Estimates for ideal, clean interfaces

estimated r2SCAN+rVV10 run on Ca2Nb2O7(110) [Fd-3m] covered by Xe(110) [Fm-3m] finished: work of interfacial separation = 0.2 J/m²
estimated r2SCAN+rVV10 run on GaAs(100) [F-43m] covered by ScAl3(100) [Pm-3m] (remark: this method failed a lab check: work of separation) finished: work of interfacial separation = 1.7 J/m²
estimated r2SCAN+rVV10 run on PtF4(100) [Fdd2] covered by Au(100) [Fm-3m] (remark: this method failed a lab check: work of separation) finished: work of interfacial separation = 1 J/m²
estimated r2SCAN+rVV10 run on TaC(100) [Fm-3m] covered by TiTc(100) [Pm-3m] finished: work of interfacial separation = 5.8 J/m²
estimated r2SCAN+rVV10 run on Cmcm ScGe2(010) on Fd-3m Si(100) (remark: this method failed a lab check: work of separation) finished: work of interfacial separation = 2.9 J/m²
estimated r2SCAN+rVV10 run on WP2(111) [Cmc21] covered by Mo(111) [Im-3m] finished: work of interfacial separation = 4 J/m²
estimated r2SCAN+rVV10 run on InAs(100) [F-43m] covered by CaCl2(110) [Pnnm] finished: work of interfacial separation = 0.4 J/m²
estimated r2SCAN+rVV10 run on V(110)/PdCoO2(01−12) (remark: this method has passed no lab check, and failed one on pairs that react) finished: work of separation (WoS) = 4.3 J/m²
estimated r2SCAN+rVV10 run on Sr2Ru3O10(100) [C2/m] covered by Y5Ge3(10-10) [P63/mcm] finished: work of interfacial separation = 4.8 J/m²
estimated r2SCAN+rVV10 run on P63/mmc CaIn2P2(0001) on Pa-3 PtAs2(110) finished: work of interfacial separation = 1.7 J/m²
estimated r2SCAN+rVV10 run on Si2CN4(100) [Aea2] covered by NaI(100) [Fm-3m] finished: work of interfacial separation = 0.5 J/m²
estimated r2SCAN+rVV10 run on Pd13Te3(100) [Fd-3m] covered by TaNi2(001) [I4/mmm] finished: work of interfacial separation = 4.7 J/m²
estimated r2SCAN+rVV10 run on BaZrO3(100) [Pm-3m] covered by Co2MnSi(110) [Fm-3m] (remark: this method failed a lab check: work of separation) finished: work of interfacial separation = 1.1 J/m²
estimated r2SCAN+rVV10 run on Pt3Te4(0001) [R-3m] covered by Pt6Si5(001) [P21/m] finished: work of interfacial separation = 1.4 J/m²
estimated r2SCAN+rVV10 run on P63/mmc WB2(0001) on Fm-3m MgO(100) (remark: this method failed a lab check: work of separation) finished: work of interfacial separation = 1 J/m²
estimated r2SCAN+rVV10 run on MgSb2O6(001) [P42/mnm] covered by Cu(111) [Fm-3m] (remark: this method failed a lab check: work of separation) finished: work of interfacial separation = 2.1 J/m²
estimated r2SCAN+rVV10 run on B6As(10-11) [R-3m] covered by IrO2(100) [P42/mnm] (remark: this method failed a lab check: work of separation) finished: work of interfacial separation = 4.3 J/m²
estimated r2SCAN+rVV10 run on Pm-3m ErMg(111) on Pmmn RuB2(100) finished: work of interfacial separation = 3.6 J/m²
estimated r2SCAN+rVV10 run on CaS(100) [Fm-3m] covered by Al(111) [Fm-3m] (remark: this method failed a lab check: work of separation) finished: work of interfacial separation = 0.5 J/m²
estimated r2SCAN+rVV10 run on YRh2(100) [Fd-3m] covered by VB(111) [Cmcm] finished: work of interfacial separation = 4 J/m²
estimated r2SCAN+rVV10 run on BaMoO3(110) [Pm-3m] covered by Co2MnGa(110) [Fm-3m] finished: work of interfacial separation = 2.1 J/m²
estimated r2SCAN+rVV10 run on Pnma Sb2S3(100) on I41/a SrMoO4(001) finished: work of interfacial separation = 0.3 J/m²
estimated r2SCAN+rVV10 run on BaAgP(0001) [P63/mmc] covered by Ti4O5(101) [I4/m] (remark: this method failed a lab check: work of separation) finished: work of interfacial separation = 0.8 J/m²
estimated r2SCAN+rVV10 run on P63/mmc Mg(10-11) on I4/mmm WSi2(001) finished: work of interfacial separation = 2.1 J/m²